Output of a DFT surrogate for possibly hypothetical materials.

[ML-r²SCAN] Lu4N3 (Cmmm): ρ(300 K) = 22.2 uOhm cm
[ML-r²SCAN] Pd2 Ti1 (I4/mmm): ρ(300 K) = 18.2 uOhm cm
[ML-r²SCAN] C4 Fe2 Hf3 (R3̄m): ρ(300 K) = 49 uOhm cm
[ML-r²SCAN] C3 Hf1 Zr2 (P3̄m1): ρ(300 K) = 15.2 uOhm cm
[ML-r²SCAN] In1 La6 Sn2 (R3̄): ρ(300 K) = 217 uOhm cm
[ML-r²SCAN] Bi2 Mg1 (Fd3̄m): ρ(300 K) = 45.3 uOhm cm
[ML-r²SCAN] Bi1 Cd1 Cu1 (F4̄3m): ρ(300 K) = 15.8 uOhm cm
[ML-GGA-PBEsol] Rh3Pd4Al (I4/mmm): ρ(300 K) = 30.2 uOhm cm
[ML-r²SCAN] C1 Ru7 (R3̄m): ρ(300 K) = 14.0 uOhm cm
[ML-GGA-PBEsol] Ca1 Ga2 (P6/mmm): ρ(300 K) = 22.4 uOhm cm
[ML-r²SCAN] Er2 Mg1 Ni2 (R3̄): ρ(300 K) = 42.1 uOhm cm
[ML-r²SCAN] C12 Cu6 Ge3 Hf6 Nb7 (P3̄m1): ρ(300 K) = 51 uOhm cm
[ML-GGA-PBEsol] Ir2 La16 Pa1 Rh10 Ru3 (Cm): ρ(300 K) = 48 uOhm cm
[ML-r²SCAN] Ag9 Al3 As2 P4 (P6̄m2): ρ(300 K) = 59 uOhm cm
[ML-r²SCAN] Ni2RhZn (I4/mmm): ρ(300 K) = 8.5 uOhm cm
[ML-r²SCAN] Hf8V2P3N3 (C2/m): ρ(300 K) = 84 uOhm cm
[ML-r²SCAN] Hf1 N6 Sc8 (R3̄): ρ(300 K) = 22.9 uOhm cm
[ML-r²SCAN] Fe4 Ga2 Nb2 Te3 V5 (P4̄3m): ρ(300 K) = 88 uOhm cm
[ML-r²SCAN] B7 C3 Ce3 Mn2 Y3 (P6̄m2): ρ(300 K) = 113 uOhm cm
[ML-r²SCAN] Mg1 Ru2 Y3 (P4/mmm): ρ(300 K) = 14.3 uOhm cm
[ML-r²SCAN] C3 Hf2 Ti1 (Immm): ρ(300 K) = 15.6 uOhm cm
[ML-r²SCAN] Au2 Cu1 Y3 (P3̄m1): ρ(300 K) = 34.0 uOhm cm
[ML-GGA-PBEsol] Ta6WRu5 (P63mc): ρ(300 K) = 57 uOhm cm
[ML-GGA-PBEsol] Ge4 Sn5 (P3̄): ρ(300 K) = 32.5 uOhm cm
[ML-GGA-PBEsol] Y4TaNb3N4 (P4/mmm): ρ(300 K) = 31.5 uOhm cm
[ML-r²SCAN] Nb2CHf (P63/mmc): ρ(300 K) = 29.4 uOhm cm
[ML-r²SCAN] PtAs2 (Pnnm): ρ(300 K) = 22.9 uOhm cm
[ML-r²SCAN] Ni2 Ti1 (I4/mmm): ρ(300 K) = 19.3 uOhm cm
[ML-r²SCAN] La5 Mg1 S8 (I4̄): ρ(300 K) = 217 uOhm cm
[ML-r²SCAN] Fe6 P1 Si2 (P6̄2m): ρ(300 K) = 40.0 uOhm cm
[ML-r²SCAN] Pr7Pt3 (P63mc): ρ(300 K) = 282 uOhm cm
[ML-r²SCAN] Ag2 Au2 Mg2 Pd3 (Pm3̄m): ρ(300 K) = 4.50 uOhm cm